Surrogate-model predictions

- P21/c NdPO4(010) on I-42d MgGeP2(110): ML-predicted r2SCAN+rVV10 interfacial work of separation 0.87 J/m²
- rhombohedral LaCuO3 (01-12) deposited on orthorhombic BaTiO3 (100): ML-predicted r2SCAN+rVV10 (remark: this method failed a lab check: work of separation) interfacial work of separation 3.2 J/m²
- cubic VRh3 (111) deposited on hexagonal Mo2GaC (0001): ML-predicted r2SCAN+rVV10 interfacial work of separation 5.48 J/m²
- cubic RuAl (111) deposited on rhombohedral TlBiS2 (10-11): ML-predicted r2SCAN+rVV10 (remark: this method failed a lab check: work of separation) interfacial work of separation 2.27 J/m²
- TiSi2 (001) [Fddd] deposited on cubic Li (111): ML-predicted r2SCAN+rVV10 interfacial work of separation 1.85 J/m²
- P3121 GeO2(10-10) on R-3c Ga2O3(0001): ML-predicted r2SCAN+rVV10 interfacial work of separation 1.61 J/m²
- I4/mcm TiSb2(110) on I4/mmm Ba2ZnN2(001): ML-predicted r2SCAN+rVV10 (remark: this method failed a lab check: work of separation) interfacial work of separation 0.98 J/m²
- Fm-3m Th(111) on P63/mmc NiSb(10-10): ML-predicted r2SCAN+rVV10 interfacial work of separation 2.51 J/m²
- F-43m GaAs(100) on R-3m CuAlO2(01-12): ML-predicted r2SCAN+rVV10 interfacial work of separation 0.79 J/m²
- hexagonal AuSn (0001) deposited on cubic TiN (100): ML-predicted r2SCAN+rVV10 interfacial work of separation 1.26 J/m²
- cubic HoAs (100) deposited on orthorhombic CaNb2O4 (100): ML-predicted r2SCAN+rVV10 (remark: this method failed a lab check: work of separation) interfacial work of separation 1.2 J/m²
- cubic Pt (100) deposited on TiSi2 (111) [Fddd]: ML-predicted r2SCAN+rVV10 interfacial work of separation 4.76 J/m²
- cubic Li (110) deposited on orthorhombic SrHfO3 (001): ML-predicted r2SCAN+rVV10 (remark: this method failed a lab check: work of separation) interfacial work of separation 1.13 J/m²
- orthorhombic Bi2S3 (100) deposited on rhombohedral TiNb3O6 (10-11): ML-predicted r2SCAN+rVV10 interfacial work of separation 0.49 J/m²
- hexagonal HfB2 (10-11) deposited on orthorhombic NiB (010): ML-predicted r2SCAN+rVV10 interfacial work of separation 3.55 J/m²
- hexagonal Re (0001) deposited on monoclinic Ba2Bi2O5 (100): ML-predicted r2SCAN+rVV10 (remark: this method failed a lab check: work of separation) interfacial work of separation 1.68 J/m²
- Sc(0001) on V2C(110) (ζ-Fe2N structure): ML-predicted r2SCAN+rVV10 (remark: this method has passed no lab check, and failed one on pairs that react) interfacial work of separation 3.61 J/m²
- cubic AgBr (110) deposited on cubic CdS (100): ML-predicted r2SCAN+rVV10 interfacial work of separation 0.78 J/m²
- orthorhombic SrSn (010) deposited on rhombohedral ScAlCO (10-11): ML-predicted r2SCAN+rVV10 (remark: this method failed a lab check: work of separation) interfacial work of separation 1.21 J/m²
- cubic Mo (110) deposited on cubic NbC (100): ML-predicted r2SCAN+rVV10 interfacial work of separation 3.81 J/m²
- Im-3m V(110) on I-42d AgGaSe2(103): ML-predicted r2SCAN+rVV10 (remark: this method failed a lab check: work of separation) interfacial work of separation 2.88 J/m²
- K (110)–YAlO3 (100) interface: ML-predicted r2SCAN+rVV10 (remark: this method failed a lab check: a work of adhesion's change between two substrates) interfacial work of separation 0.57 J/m²
- Pmmn RuB2(001) on Fm-3m RbBr(100): ML-predicted r2SCAN+rVV10 (remark: this method failed a lab check: work of separation) interfacial work of separation 0.75 J/m²
- K (110)–Sr-terminated SrVO3 (001) interface: ML-predicted r2SCAN+rVV10 (remark: this method has passed no lab check, and failed one on pairs that react) interfacial work of separation 0.28 J/m²